A fitted model's guesses for real and hypothetical materials (not first-principles results)

Crystal & Symmetry & Case & Method & Vacuum work function [eV] \\
\hline
(110) Tc$_2$NiInGeSi surface & P4mm, #99 & - & ML-r2SCAN & 4.46 \\
(10$\bar{1}$7) La$_{21}$Cu$_2$Ag$_7$GeAu$_{45}$ surface & R3m, #160 & - & ML-r2SCAN & 3.46 \\
(311) Sc$_2$RuP surface & Fm$\bar{3}$m, #225 & - & ML-r2SCAN & 3.34 \\
(111) antiperovskite Sc$_3$SnC surface & - & - & ML-r2SCAN+rVV10 & 4.25 \\
Pt7Co & Fm-3m & (110) surface & ML-r2SCAN & 5.21 \\
(100) SrPtSb surface & Pnma, #62 & - & ML-r2SCAN & 2.07 \\
(11$\bar{2}$0) Fe$_2$Zn surface & P$\bar{3}$m1, #164 & - & ML-r2SCAN+rVV10 & 4.80 \\
(10$\bar{1}$2) LiCo$_3$Ge$_6$ surface & P$\bar{3}$m1, #164 & - & ML-r2SCAN & 4.31 \\
(010) Pt$_6$S surface & Pnma, #62 & - & ML-r2SCAN & 5.50 \\
(110) Ir$_3$PdSi$_4$ surface & Pmm2, #25 & - & ML-r2SCAN & 4.86 \\
(10$\bar{1}$0) Ti$_3$VC$_4$ surface & R$\bar{3}$m, #166 & - & ML-r2SCAN & 3.70 \\
(001) ZrSeI surface & Pmmn, #59 & - & ML-r2SCAN+rVV10 & 4.64 \\
NbAlC & Cmcm & (131) surface & ML-r2SCAN+rVV10 & 4.02 \\
(10$\bar{1}$0) TlY$_3$N$_2$ surface & P6$_3$/mmc, #194 & - & ML-r2SCAN & 2.84 \\
(10$\bar{1}$0) La$_3$Ni$_2$Ru$_2$P$_4$ surface & P$\bar{3}$m1, #164 & - & ML-PBEsol & 3.64 \\
tetragonal Ga$_{2}$Pd$_{5}$Tb & I4/mmm & (102) facet & ML-r2SCAN & 4.25 \\
(100) Ce$_5$AmN$_6$ surface & C2/m, #12 & - & ML-r2SCAN & 2.16 \\
Ni5ZnAl2 & I4/mmm & (110) surface & ML-LDA & 4.98 \\
SrHfZn4 & P6/mmm & (11-20) surface & ML-r2SCAN & 3.87 \\
(10$\bar{1}$0) PdCuIn$_2$ surface & P$\bar{3}$m1, #164 & - & ML-r2SCAN & 4.13 \\
MgZn5Ga & P4/mmm & (001) surface & ML-r2SCAN & 4.13 \\
MnCoAs & Pnma & (210) surface & ML-r2SCAN & 4.45 \\
(111) MgTiFe$_4$ surface & F$\bar{4}$3m, #216 & - & ML-r2SCAN & 3.60 \\
(210) NbAg surface & P4/nmm, #129 & - & ML-r2SCAN & 4.00 \\